Estimates, from a fitted model

# ML-estimated direct band-gap energy [eV]; ML-estimated band gap [eV]; ML-estimated Debye characteristic temperature [K]; ML-estimated thermal conductivity [W/m·K]
CsAgPtS$_{3}$, 1.84 1.55 150 0.71
Pb0.25Sr0.75Ti0.995Mn0.005O3, 3.51 3.14 480 2.9
Nb$_{3}$Ag$_{9}$Mo$_{2}$Se$_{16}$, 1.48 1.43 160 0.66
La$_{1.24}$Bi$_{0.76}$S$_{3}$, 1.74 1.28 250 0.8
Cd$_{3}$Te$_{2}$Cl$_{2}$, 3.00 2.57 150 0.64
RbZnBr3, 4.97 4.93 130 0.53
LaNdSi$_{2}$O$_{7}$, 6.67 6.60 450 1.6